Estimated by a model fitted to DFT

According to estimated r²SCAN+rVV10, PrCd(111) covered by TiSi2(001) [Fddd] has an interfacial work of separation of 2.2 J m⁻².
According to estimated r²SCAN+rVV10, Mo3Te4(10-11) covered by Nb5Si3(100) has an interfacial work of separation of 2 J m⁻².
At the estimated r²SCAN+rVV10 level, MgI2(0001) covered by Bi2Se3(0001) shows an interfacial work of separation of 0.2 J m⁻².
At the estimated r²SCAN+rVV10 level, KMgF3(110) covered by rhombohedral Al2O3(0001) shows an interfacial work of separation of 1.3 J m⁻².
According to estimated r²SCAN+rVV10, Li2S(110) covered by PtSn(10-10) (remark: this method failed a lab check: work of separation) has an interfacial work of separation of 0.9 J m⁻².
At the estimated r²SCAN+rVV10 level, NaLuS2(10-14) covered by Y2C3(110) (remark: this method failed a lab check: work of separation) shows an interfacial work of separation of 1.3 J m⁻².
At the estimated r²SCAN+rVV10 level, YGe(001) covered by Hf(10-10) shows an interfacial work of separation of 2.4 J m⁻².
At the estimated r²SCAN+rVV10 level, NaTaO3(120) covered by Cu(001) (remark: this method failed a lab check: a work of adhesion's change between two substrates) shows an interfacial work of separation of 0.6 J m⁻².
According to estimated r²SCAN+rVV10, CaSO4(100) covered by LaSeF(0001) has an interfacial work of separation of 0.5 J m⁻².
At the estimated r²SCAN+rVV10 level, CdTe(111)A covered by BaTe3(101) shows an interfacial work of separation of 0.4 J m⁻².
According to estimated r²SCAN+rVV10, P42/mnm V8N(100) on Fm-3m LaMg3(110) has an interfacial work of separation of 3 J m⁻².
According to estimated r²SCAN+rVV10, CaGeN2(001) covered by ZnAl2Se4(100) has an interfacial work of separation of 1.5 J m⁻².
According to estimated r²SCAN+rVV10, Pm-3m TbMg(110) on R-3m SmSI(0001) (remark: this method failed a lab check: work of separation) has an interfacial work of separation of 0.7 J m⁻².
At the estimated r²SCAN+rVV10 level, FeP2(010) covered by LaCd(111) (remark: this method failed a lab check: work of separation) shows an interfacial work of separation of 2.8 J m⁻².
At the estimated r²SCAN+rVV10 level, Li2CeN2(0001) covered by Zr2Se(010) (remark: this method failed a lab check: work of separation) shows an interfacial work of separation of 1.6 J m⁻².
According to estimated r²SCAN+rVV10, SrCaGe(001) covered by SrO(100) has an interfacial work of separation of 0.6 J m⁻².
According to estimated r²SCAN+rVV10, SrAg5(11-21) covered by Ti3Se4(10-10) has an interfacial work of separation of 1.2 J m⁻².
According to estimated r²SCAN+rVV10, I41/amd Sn(100) on F-43m AlP(110) (remark: this method failed a lab check: work of separation) has an interfacial work of separation of 0.7 J m⁻².
According to estimated r²SCAN+rVV10, Fm-3m Pd(100) on Fd-3m NdPt2(100) has an interfacial work of separation of 3.8 J m⁻².
At the estimated r²SCAN+rVV10 level, ThS2(100) covered by Pa(110) (remark: this method failed a lab check: work of separation) shows an interfacial work of separation of 2.3 J m⁻².
According to estimated r²SCAN+rVV10, hexagonal BN(0001) covered by NiSi3P4(100) has an interfacial work of separation of 0.2 J m⁻².
At the estimated r²SCAN+rVV10 level, ThRh3(110) covered by Os(0001) shows an interfacial work of separation of 4.7 J m⁻².
At the estimated r²SCAN+rVV10 level, Pnnm Zr2Se(110) on Cmcm Al2TiO5(010) (remark: this method failed a lab check: work of separation) shows an interfacial work of separation of 2.1 J m⁻².
At the estimated r²SCAN+rVV10 level, CaCN2(01-12) covered by ZrW2(110) (remark: this method failed a lab check: work of separation) shows an interfacial work of separation of 1.6 J m⁻².
According to estimated r²SCAN+rVV10, NiSi(001) covered by AlTi4N3(0001) has an interfacial work of separation of 4.5 J m⁻².
According to estimated r²SCAN+rVV10, Pnnm CaCl2(010) on Fm-3m Cs2TeCl6(110) has an interfacial work of separation of 0.2 J m⁻².
According to estimated r²SCAN+rVV10, CuPN2(110) covered by ZrMo2O8(20-1) has an interfacial work of separation of 1.1 J m⁻².
According to estimated r²SCAN+rVV10, MgTiO3(0001) covered by Ge2Sb2Te5(0001) has an interfacial work of separation of 0.4 J m⁻².
At the estimated r²SCAN+rVV10 level, B-terminated ReB2(0001) covered by Ir(001) (remark: this method has passed no lab check, and failed one on pairs that react) shows an interfacial work of separation of 4.4 J m⁻².
At the estimated r²SCAN+rVV10 level, LuNiSb(110) covered by HfW2(110) (remark: this method failed a lab check: work of separation) shows an interfacial work of separation of 3.4 J m⁻².
At the estimated r²SCAN+rVV10 level, TiAl-terminated Ti3AlN(111) covered by Sc(0001) (remark: this method has passed no lab check, and failed one on pairs that react) shows an interfacial work of separation of 3.4 J m⁻².
According to estimated r²SCAN+rVV10, Sm2O2S(0001) covered by ZrSiO4(100) has an interfacial work of separation of 1.6 J m⁻².